A fitted model's guesses for real and hypothetical materials (not first-principles results)

Q: What does ML-r²SCAN give for BaLaZnRh2 (C2/c)?
A: The unscreened plasma frequency is 2.80 eV.

Q: What does ML-r2SCAN+rVV10 with HSE06 band edges give for single-layer WS2 in contact with Bi (0001) (remark: this method failed a lab check)?
A: The Schottky barrier to the conduction band is 0.31 eV.

Task: estimate the ML-r²SCAN result for amorphous SiO2/HfO2 with an oxide layer of 50% Eu and 50% Gd (remark: a learned potential made the glass; this method failed a lab check; the HfO2 is largely crystalline).
Answer: V_th shift -0.451 V

Q: What does ML-r2SCAN+rVV10 with HSE06 band edges give for Im-3m Na(111) on I4/mmm CsAuCl3(001) (remark: this method failed a lab check)?
A: The Schottky barrier to the conduction band is -0.07 eV.

Q: What does ML-r2SCAN with HSE06's shift give for tantalum barium aluminum germanium oxide glass (Ta0.58Ba0.2Al0.11Ge0.11O2.035) (remark: a learned potential made the glass; this method failed a lab check)?
A: The estimated Tauc optical gap is 4.94 eV.

Task: estimate the ML-r2SCAN+rVV10 with HSE06 band edges result for the interface between Ga (010) and MgF2 (101) (rutile structure).
Answer: Schottky barrier to the conduction band 3.36 eV

Q: What does ML-r²SCAN give for a neutral aluminum monovacancy in Al3ZrN4 (Pm-3m, cubic) (Al-rich)?
A: The defect formation enthalpy ΔH_f is -0.78 eV.

Q: What does ML-r2SCAN+rVV10 give for B-C glass (33 at.% C, balance B, 2.342 g/cc) (remark: a learned potential made the glass)?
A: The formation energy per atom is 0.32 eV/atom.

Task: estimate the ML model of a dielectric-dependent hybrid + SOC result for the interface of BiScO3 with Na0.5K0.5NbO3, strained to AgNbO3 (001) (remark: this method failed a lab check).
Answer: VBO (BiScO3 − K0.5Na0.5NbO3) 0.83 eV

Task: estimate the ML-r²SCAN result for a (201)-oriented GeSb2 surface (Pa-3, cubic).
Answer: surface energy σ 0.39 J/m2

Task: estimate the ML-r2SCAN with HSE06 band edges result for the AuPb3–ZnO (10-10) interface (remark: this method failed a lab check).
Answer: Schottky barrier to the conduction band 0.01 eV

Task: estimate the ML-r²SCAN result for a (110)-oriented MgHfTeO6 surface (P42nm, tetragonal) (from the bulk band edges).
Answer: VBM depth below vacuum 8.11 eV

Task: estimate the ML-r²SCAN result for the (001) surface of BaVO2(PO4) (P21/c) (from the bulk band edges).
Answer: VBM depth below vacuum 7.41 eV

Task: estimate the ML-r²SCAN result for IrSi on AlGaN2(0001).
Answer: interface energy E_int 1.52 J/m2

Task: estimate the ML-r²SCAN result for Mg2Rh6N (Fm-3m, cubic).
Answer: rigidity modulus 93 GPa

Task: estimate the ML-r²SCAN result for Ca6LaMgPd3Pt4Au (P1).
Answer: E_f -0.87 eV/atom

Q: What does an ML model of a learned potential give for amorphous Si74La18Ti4Ta4 oxynitride with 37% N?
A: The density is 3.75 g cm⁻³.

Task: estimate the ML-r2SCAN+rVV10 result for hexagonal Zn (0001) with a rhombohedral NaInS2 (10-14) overlayer (remark: this method failed a lab check).
Answer: work of interfacial separation 0.66 J/m2

Task: estimate the ML-r²SCAN result for Y3FeNi8 (I4/m, tetragonal).
Answer: unscreened plasma frequency 2.52 eV

Task: estimate the ML-r2SCAN+rVV10 result for Si-S-K glass (28 at.% S and 17 at.% K, balance Si) (remark: a learned potential made the glass).
Answer: Young's modulus (Y) 40.6 GPa

Task: estimate the ML-r²SCAN result for Cs2SrMn(TaN)6 (P21/c).
Answer: rigidity modulus 33.7 GPa

Q: What does ML-r²SCAN give for TiPd4Al5 (P4/mmm, tetragonal)?
A: The rigidity modulus is 60 GPa.

Task: estimate the ML-HSE06 result for RbGaH3BP2O10 (C2/c, monoclinic).
Answer: optical permittivity ε_opt 2.46

Q: What does ML-r2SCAN+rVV10 with HSE06 band edges give for single-layer HfSe2 in contact with NbS2 (remark: this method failed a lab check)?
A: The Schottky barrier to the conduction band is 1.19 eV.